Surrogate-model predictions

Formula	Space group	System	Theory	Result
hafnium silicate (HfSiO<sub>4</sub>)	I4<sub>1</sub>/amd, No. 141	missing Si atom paired with an Ag-for-Si substitution	estimated HSE06	binding energy E<sub>b</sub> (n-type limit, E<sub>F</sub> = E<sub>c</sub>, isolated defects minus complex) -2.35 eV
cubic yttrium oxide	Ia-3, No. 206	Hf-for-Y substitution paired with a C-for-Y substitution	ML-estimated HSE06	binding energy E<sub>b</sub> (C<sub>Y</sub><sup>4-</sup> + Hf<sub>Y</sub><sup>0</sup> ⇌ (C<sub>Y</sub>–Hf<sub>Y</sub>)<sup>4-</sup>, isolated defects minus complex) 1.64 eV
β-silicon nitride	-	Ta-for-Si substitution paired with a Ge-for-Si substitution	ML-predicted HSE06	binding energy E<sub>b</sub> (Ge<sub>Si</sub><sup>0</sup> + Ta<sub>Si</sub><sup>0</sup> ⇌ (Ge<sub>Si</sub>–Ta<sub>Si</sub>)<sup>0</sup>, isolated defects minus complex) 0.07 eV
alpha-tin monoxide	P4/nmm, No. 129	Mg-for-Sn substitution paired with a F-for-O substitution	ML-estimated HSE06	binding energy E<sub>b</sub> (neutral defects, isolated defects minus complex) 0.4 eV
rhombohedral lanthanum aluminate	R-3c, No. 167	missing O atom paired with a Zr-for-Al substitution	ML-predicted HSE06	binding energy E<sub>b</sub> (n-type limit, E<sub>F</sub> = E<sub>c</sub>, isolated defects minus complex) 0.27 eV
α-alumina	-	Li-for-Al substitution paired with a Cl-for-O substitution	ML-estimated HSE06	binding energy E<sub>b</sub> (Cl<sub>O</sub><sup>1+</sup> + Li<sub>Al</sub><sup>1-</sup> ⇌ (Cl<sub>O</sub>–Li<sub>Al</sub>)<sup>0</sup>, isolated defects minus complex) 1.65 eV
HfZrO4	Pc	In on Hf's site next to Na on Zr's site, an ordered alloy	surrogate HSE06	binding energy E<sub>b</sub> (Fermi level at the host's own trapped hole's level, isolated defects minus complex) 0.64 eV
wurtzite zinc oxide	P6<sub>3</sub>mc, No. 186	Zn antisite on the O site paired with a Be-for-Zn substitution	surrogate HSE06	binding energy E<sub>b</sub> (Be<sub>Zn</sub><sup>0</sup> + Zn<sub>O</sub><sup>1+</sup> ⇌ (Be<sub>Zn</sub>–Zn<sub>O</sub>)<sup>1+</sup>, isolated defects minus complex) 1.12 eV
monoclinic hafnium oxide	-	C-for-Hf substitution paired with a Be-for-Hf substitution	ML-HSE06	binding energy E<sub>b</sub> (Be<sub>Hf</sub><sup>0</sup> + C<sub>Hf</sub><sup>1+</sup> ⇌ (Be<sub>Hf</sub>–C<sub>Hf</sub>)<sup>1+</sup>, isolated defects minus complex) 1.61 eV
diamond-cubic Ge	Fd-3m	Mo on Ge's site next to interstitial Cu	surrogate HSE06	binding energy E<sub>b</sub> (Mo<sub>Ge</sub><sup>1+</sup> + Cu<sub>i</sub><sup>1+</sup> ⇌ (Mo<sub>Ge</sub>–Cu<sub>i</sub>)<sup>2+</sup>, isolated defects minus complex) 0 eV
2H-molybdenum disulfide	P6<sub>3</sub>/mmc, No. 194	missing S atom paired with a Si-for-S substitution	surrogate HSE06	binding energy E<sub>b</sub> (neutral defects, isolated defects minus complex) 0.72 eV
carbon (C)	Fd-3m, No. 227	interstitial Cu atom paired with a substitutional O atom	ML-estimated HSE06	binding energy E<sub>b</sub> (neutral defects, isolated defects minus complex) 3.38 eV
anatase titanium dioxide	I4<sub>1</sub>/amd, No. 141	Re-for-Ti substitution paired with a N-for-O substitution	ML-HSE06	binding energy E<sub>b</sub> (N<sub>O</sub><sup>5+</sup> + Re<sub>Ti</sub><sup>3+</sup> ⇌ (N<sub>O</sub>–Re<sub>Ti</sub>)<sup>8+</sup>, isolated defects minus complex) -1.54 eV
monoclinic zirconia	-	interstitial Fe atom paired with a Zn-for-Zr substitution	ML-HSE06	binding energy E<sub>b</sub> (Zn<sub>Zr</sub><sup>2-</sup> + Fe<sub>i</sub><sup>0</sup> ⇌ (Zn<sub>Zr</sub>–Fe<sub>i</sub>)<sup>2-</sup>, isolated defects minus complex) 0.59 eV
hexagonal gallium nitride	-	Re-for-Ga substitution paired with a P-for-Ga substitution	surrogate HSE06	binding energy E<sub>b</sub> (P<sub>Ga</sub><sup>2+</sup> + Re<sub>Ga</sub><sup>1-</sup> ⇌ (P<sub>Ga</sub>–Re<sub>Ga</sub>)<sup>1+</sup>, isolated defects minus complex) 1.24 eV
zinc blende indium phosphide	F-43m, No. 216	Se-for-P substitution paired with a Li-for-In substitution	ML-estimated HSE06	binding energy E<sub>b</sub> (p-type limit, E<sub>F</sub> = E<sub>v</sub>, isolated defects minus complex) 0.62 eV